Machine-learning estimates for possibly hypothetical materials (not simulated directly):

When a (02-21) slab of trigonal Ga3Mo2Zn9 (P-3m1) is calculated with ML-r2SCAN, the γ_surf is 1.42 J m⁻².

When monolayer InSe on Zn(0001) is calculated with ML-r2SCAN+rVV10 with HSE06 band edges (remark: this method failed a lab check), the n-type SBH is 0.21 eV.

We ran ML-r2SCAN+rVV10 on tetragonal Cd5Li2SiTe8 (I-4m2) and found that its effective mass of holes is 0.71 m₀.

When triclinic Ba5Be2Ca4GeSb6 (P1) (temperature: 300 K) is calculated with ML-r2SCAN+rVV10, the lattice contribution to thermal conductivity in the isotopically pure limit is 1.30 W m⁻¹ K⁻¹.

When melt-quenched amorphous CoIrTa (atomic ratio Co:Ir:Ta = 61:32:7) is calculated with ML-r2SCAN (remark: a learned potential made the glass), the density ρ is 13.66 g/cm3.

When V2MoFe6 (R-3m) is calculated with ML-r2SCAN, the estimated band gap Eg is 0.00 eV.

When a dilute As solute in Ir (Fm-3m) is calculated with ML-r2SCAN, the ΔH_sol (elemental solute reference) is 1.61 eV.

When Ba3Er2O5Cl2 (I4/mmm) is calculated with ML-r2SCAN (remark: 4f levels left out), the estimated band gap Eg is 4.34 eV.

When Pm-3n W(100) on P42/mnm ZnF2(100) is calculated with ML-r2SCAN+rVV10 with HSE06 band edges (remark: this method failed a lab check), the n-type SBH is 1.40 eV.

We ran ML-r2SCAN with HSE06 band edges on Er on Sr's site in Sr3SiO (Pnma) (in the growth that favours it most) (remark: further charges may be stable) and found that its formation energy with the Fermi level at midgap is 0.53 eV.

When tetragonal Be4C3Si (I-4m2) is calculated with ML-r2SCAN, the estimated band gap Eg is 1.22 eV.

When Au on Sr's site in BaSr3F8 (Pm-3m) (in the growth that favours it most) is calculated with ML-r2SCAN with HSE06 band edges (remark: further charges may be stable), the formation energy with the Fermi level at midgap is 1.85 eV.

When the (100) surface of TbSnCo4 (F-43m) is calculated with ML-r2SCAN, the electron work function is 3.63 eV.

We ran ML-HSE06+SOC on Zn0.3125Cd0.6875Se/In0.9375Ga0.0625As0.8125P0.1875 on GaAs(001) (remark: this method failed a lab check) and found that its valence-band edge of Zn0.3125Cd0.6875Se above that of In0.9375Ga0.0625As0.8125P0.1875 is -0.85 eV.

When KNbO3/SrHfO3 on Ba0.5Sr0.5Zr0.25Hf0.75O3(001) is calculated with an ML model of a dielectric-dependent hybrid+SOC (remark: this method failed a lab check), the conduction-band edge of SrHfO3 above that of KNbO3 is 2.98 eV.

When triclinic Ho6Mn4Nb2NpO21 (P-1) is calculated with ML-HSE06, on the structure from r2SCAN+U, the ε∞ is 4.59.

When the TaSi2 (11−21)/Rh (111) interface is calculated with ML-r2SCAN+rVV10 (remark: this method failed a lab check), the work of interfacial separation per unit area is 5.09 J m⁻².

We ran ML-r2SCAN on a (110) slab of tetragonal CFeGeY2 (P4/mmm) and found that its electron work function is 2.82 eV.

When the (102) surface of TiMn2Sn9 (P4/mmm) is calculated with ML-r2SCAN, the γ_surf is 0.51 J m⁻².

When a neutral hafnium vacancy defect (Vac_Hf) in trigonal Al2HfLu3 (P3m1) (μ_Hf at the Hf-rich limit) is calculated with ML-r2SCAN, the defect formation energy is 1.69 eV.

We ran ML-r2SCAN on a largely disordered SrZr gate electrode on a-ZrO2 (remark: a learned potential made the glass; this method failed a lab check) and found that its gate electrode EWF is 3.52 eV.

We ran ML-r2SCAN+rVV10 on glassy GeTeSe (atomic ratio Ge:Te:Se = 22:47:31) (remark: a learned potential made the glass) and found that its Young's modulus of elasticity is 17.2 GPa.

When a (10-10) slab of hexagonal GeNi3 (P63/mmc) is calculated with an ML model of the study of adsorption in HSE06 (starting from r2SCAN's structures), the E_ads of OH (HSE06) is 0.16 eV.

We ran ML-r2SCAN+rVV10 on the monolayer WSSe (S side down)/Co (0001) interface and found that its unrelaxed work of adhesion is 1.12 J m⁻².

We ran ML-r2SCAN on orthorhombic BeKNbO4 (Pna21) and found that its ΔHf is -2.72 eV/atom.

When amorphous Pr56Si39Ta5 oxide is calculated with ML-r2SCAN (remark: a learned potential made the glass), the formation energy is -3.38 eV/atom.

We ran ML-r2SCAN on the (101) surface of Sc2InGe (P21/m) and found that its electron work function is 3.96 eV.

We ran ML-r2SCAN on the (31-1) surface of Nb2TeO8 (C2/m) and found that its γ_surf is 0.76 J m⁻².

When cubic Ca3Cu6Si2 (Ia-3d) is calculated with ML-r2SCAN, the G is 42.9 GPa.

We ran ML-HSE06 on triclinic AgAl24Bi7O48 (P1) and found that its estimated band gap Eg is 1.66 eV.

We ran an ML model of the study of adsorption in HSE06+D4 (starting from r2SCAN's structures) on a (001) slab of orthorhombic AuHf2N16Si8Ta2 (Cmcm) and found that its energy of adsorption of oxygen from D4-corrected HSE06 is 1.90 eV.

When monoclinic O9Ra3SrTe2 (C2/c) is calculated with ML-HSE06, the ε∞ is 3.88.